ML estimates for possibly hypothetical materials (not calculations)

[ML-r2SCAN+rVV10] Mo (110) deposited on LaGaO3 (120) (remark: this method failed a lab check): interfacial work of separation = 2.1 J m-2
[ML-r2SCAN+rVV10 with HSE06 band edges] NaRhO2 (0001) [R-3m]/InP (111)B [F-43m] heterostructure: valence band discontinuity ΔE_v (positive if higher in NaRhO2) = -0.7 eV
[ML-r2SCAN with HSE06 band edges] Hf2Si on AlSb (110) (remark: this method failed a lab check): n-type Schottky barrier = 0.8 eV
[ML-r2SCAN, quasi-harmonic to first order] Sr9In4N in #87: α_V/3 at 300 K (r2SCAN) = 18 10⁻⁶/K
[ML-r2SCAN+rVV10 with HSE06 band edges] monolayer HfSe2/1T-TaSe2 interface (remark: this method failed a lab check): n-type Schottky barrier = 0.3 eV
[ML-r²SCAN] SFeC in #131, (101) surface plane: DFT-r2SCAN adsorption energy of atomic hydrogen = -0.1 eV
[ML-r²SCAN] La3GdGeSO10 in Pm: electronic part of the relative permittivity (ε_el) = 4.0
[ML-r2SCAN+rVV10] Na (110) [Im-3m]/GaN (110) [F-43m] (remark: this method failed a lab check): interfacial work of separation = 1.1 J m-2
[ML-r2SCAN+rVV10] Ba5Si3GeAs4 in C2: electron effective mass = 0.7 m0
[ML-r2SCAN+U and HSE06] Cs2FeF5 in #123: static dielectric constant = 7
[ML-r2SCAN+rVV10] LaPdAu2 in #129, (112) surface plane: surface energy σ = 1.1 J m-2
[ML-r2SCAN+rVV10 with HSE06 band edges] Ru (0001) deposited on MgF2 (101): n-type Schottky barrier = 3.4 eV
[ML-r2SCAN+rVV10] bilayer Nb2AgTe4 (remark: this method failed a lab check): work of adhesion = 0.45 J m-2
[ML-r2SCAN+rVV10] a-Se71Te13Ge12Ga4 (remark: a learned potential made the glass): Young's modulus = 15 GPa
[ML-r²SCAN] Cl in Ta at 750 K: ΔG_seg at grain boundaries = -1.9 eV
[ML-r2SCAN, quasi-harmonic to first order] PbSrO2 in #166: α_V/3 at 300 K (r2SCAN) = 13 10⁻⁶/K